Rough figures, taken from calculations and perturbed at random.

According to approximate HSE06, the Eb (> 0 is attractive) for Fermi level at the host's own trapped hole's level for a C_O-La_Zr pair in hafnium zirconate (Pc, #7, ordered alloy structure) (remark: the host may rearrange around C_O–La_Zr(+5); C_O–La_Zr(+5) may not be converged; the host may rearrange around C_O(+6); C_O(+6) may not be converged; the host may rearrange around La_Zr(+2)) equals 0.6 eV.
For a system consisting of a vacancy of In next to a vacancy of P in zinc-blende InP (F-43m) (remark: v_In can rearrange into a lower defect), the approximate HSE06 Eb (> 0 is attractive) for (Vac_In–Vac_P) (q = 0) formed from Vac_In (q = -1) + Vac_P (q = +1) is 2.41 eV.
As for a B_N-Be_B pair in hexagonal boron nitride (remark: B_N–Be_B(+3) may not be converged; B_N(+1) may not be converged), the Eb (> 0 is attractive) for p-type limit, EF = Ev with approximate HSE06 comes out at 5.6 eV.
The Eb (> 0 is attractive) for (Al_Si–P_Si) (q = 0) formed from Al_Si (q = -1) + P_Si (q = +1) obtained with approximate HSE06 for Al on Si's site next to P on Si's site in Si2N2O (Cmc21) is 0.9 eV.
The Eb (> 0 is attractive) for (Ga_Hf–N_O) (q = -4) formed from Ga_Hf (q = -3) + N_O (q = -1) obtained with approximate HSE06 for a Ga_Hf-N_O pair in hafnium zirconate (Pc, #7, ordered alloy structure) (remark: Ga_Hf–N_O(-4) can rearrange into a lower defect; some electrons of Ga_Hf–N_O(-4) may be the host's own; the host may rearrange around Ga_Hf–N_O(-4); some electrons of Ga_Hf(-3) may be the host's own; the host may rearrange around Ga_Hf(-3)) is -0.9 eV.
For the Eb (> 0 is attractive) for (Ga_Cd–In_Cd) (q = 0) formed from Ga_Cd (q = +1) + In_Cd (q = +1) + 2 e⁻ for a Ga_Cd-In_Cd pair in cadmium(II) telluride, the approximate HSE06 value is about 0.00 eV.
With the approximate r2SCAN functional, the Eb (> 0 is attractive) for (Ba_Hf–Cu_i) (q = -3) formed from Ba_Hf (q = -2) + Cu_i (q = -1) for Ba on Hf's site next to interstitial Cu in monoclinic HfO2 (P21/c) works out to about 0.25 eV.
We consider a N_S-Vac_Mo pair in molybdenite (moly disulfide) (P6_3/mmc, #194) (remark: the host may rearrange around N_S–v_Mo(-3); N_S–v_Mo(-3) may not be converged; N_S–v_Mo can rearrange into a lower defect), for which the approximate HSE06 Eb (> 0 is attractive) for (N_S–Vac_Mo) (q = -3) formed from N_S (q = -1) + Vac_Mo (q = -2) is about -0.49 eV.
If you need the Eb (> 0 is attractive) for n-type limit, EF = Ec for O on As's site next to interstitial H in zinc-blende GaAs (F-43m) (remark: the host may rearrange around O_As(-1)), approximate HSE06 gives 1.24 eV.
Next is a B_Si-La_Hf pair in hafnon (hafnium(IV) silicate), where approximate HSE06 puts the Eb (> 0 is attractive) for n-type limit, EF = Ec at -0.23 eV.
Our approximate r2SCAN estimate of the Eb (> 0 is attractive) for (Pt_Si–Sn_Si) (q = 0) formed from Pt_Si (q = 0) + Sn_Si (q = 0) for a Pt_Si-Sn_Si pair in elemental silicon is 0.29 eV.
Using approximate HSE06, we find that the Eb (> 0 is attractive) for n-type limit, EF = Ec for a Vac_O-H_i pair in polar orthorhombic hafnium(IV) oxide (Pca2_1, #29) is 0.4 eV.
